Estimates, from a fitted model

# ML-estimated bandgap [electron volts]; ML-estimated low-frequency dielectric constant; ML-estimated heat conductivity [W/(m K)]; ML-estimated volume per atom [Å³ per atom]
Cu10Zn2Sc4S13: 1.59 14.3 1.28 17.28
Ca$_{1.37}$Ho$_{0.001}$MgSi$_{1.629}$O$_6$: 7.19 9.0 2.98 12.20
Al$_{1.65}$Sb$_{0.35}$Se$_{0.15}$: 1.02 22.8 12.6 21.6
I4/mmm Ba$_2$Ni$_{0.05}$Mn$_{0.95}$K$_{1.86}$Se$_2$O$_2$: 1.99 13.2 1.21 24.7
Sn$_{0.05}$Pb$_{0.95}$Cl$_2$: 4.22 36.5 0.55 26.3
AgSnP$_2$Se$_6$: 1.65 17.9 1.19 24.7
Cd$_{0.01}$Ga$_4$Sb$_4$SeZn$_{0.99}$: 0.91 14.5 6.0 27.2
I-4 Cu$_2$CdPb$_{0.02}$Ge$_{0.98}$S$_4$: 1.95 10.3 2.42 20.0
Fe0.1Hg0.15TiS2: 0.26 26.4 1.30 19.52
Fe2.74Co0.08Al0.07O4: 2.01 21.2 8.0 10.22
P-42$_1$m Pr$_2$Be$_2$SiS$_7$: 3.15 12.3 1.46 20.4
HfS$_{1.23}$Se$_{0.77}$: 1.65 27.8 6.1 23.3
R-3m RbGdS$_{1.88}$Te$_{0.12}$: 3.43 11.7 1.73 28.3
CuAl$_{0.3}$Ga$_{0.7}$Te$_2$: 1.46 11.2 3.85 27.0
Sr$_3$Te$_2$S: 3.58 9.9 3.52 33.4
La$_2$SnS$_5$: 1.50 22.7 1.34 22.3
W1.75InMo0.25AgO8: 3.03 18.4 1.74 12.70
P21/c TeOF4: 4.93 4.66 1.73 15.29
SmTiO4: 3.56 29.7 2.30 12.25
P1 BaIn$_2$Si$_{0.9}$Ge$_{0.1}$Se$_6$: 2.34 13.6 0.53 27.9
Ba2F2O9Ti4: 3.20 37.9 2.06 12.93
LiHoTe$_2$: 1.83 17.7 1.52 28.4
Al$_{0.9}$Mn$_{0.1}$N: 5.06 9.8 18.2 10.83
Na$_4$ZnGe$_4$S$_{11}$: 3.08 8.1 1.22 23.4
FeZnTe$_2$: 1.05 13.6 4.45 26.8
AlAs$_{0.94}$N$_{0.06}$: 1.97 10.8 18.0 21.8
Mn0.1Fe0.9H7C2PO8: 3.25 5.8 1.74 8.81
GeBSbS$_4$: 2.27 15.0 1.64 22.9
Sr2CdS3: 3.12 12.1 1.63 25.1
K0.75Cs0.25HgAs: 0.19 14.7 1.08 30.4
AlAs2In: 1.56 12.3 8.0 25.0
Cc Rb$_2$In$_2$GeSe$_6$: 2.25 9.3 0.65 31.3